# Output of a DFT surrogate for possibly hypothetical materials (not simulated directly)

Li2NaO4Ta (I-42m, tetragonal) by ML-r2SCAN => static dielectric constant 6.45
BrGd2LuO4 (P4/mmm, tetragonal) by ML-r2SCAN => static dielectric constant 16.4
Na2ZrCu2P2S9 (I4/mcm) by ML-r²SCAN and r²SCAN+rVV10 => static dielectric constant 10.8
nickel(II) hydroxide (Ni(OH)2) (R-3m, rhombohedral) by ML-r2SCAN => static dielectric constant 6.49
La3S6Sm (P2_1/m, monoclinic) by ML-r2SCAN => static dielectric constant 16.5
potassium ozonide (KO3) (I4/mcm, tetragonal) by ML-r²SCAN+U, with HSE06's ε∞ => static dielectric constant 4.84
CaP4Si2Zn (I-4, tetragonal) by ML-r²SCANh => static dielectric constant 14.0
lithium dimolybdate (Li2Mo2O7) (P2_12_12, orthorhombic) by ML-r²SCANh => static dielectric constant 10.9
Mg3Se7Zn4 (Cmc2_1, orthorhombic) by ML-B3LYP => static dielectric constant 8.0
calcium metaplumbate (CaPbO3) (P-1, triclinic) by ML-r2SCAN => static dielectric constant 15.6
TeMoO6 (P-421m) by ML-r²SCAN+U => static dielectric constant 25.2
LiHgNpO5 (P21) by ML-r2SCAN => static dielectric constant 10.7